Compound	Theory	Remark	Young's modulus E [GPa]
amorphous W0.69Ta0.2Si0.11	ML-DFT-r2SCAN	a learned potential made the glass; the modulus is about 15% above a fully relaxed glass's	218
amorphous Zr96Al4 oxide	ML-r2SCAN+rVV10	a learned potential made the glass	141